Task: estimate the ML-r2SCAN+U and HSE06 result for As₂Cr₅O₃₀Sb₃Sr₁₀ (#43).
Answer: electronic dielectric constant 3.94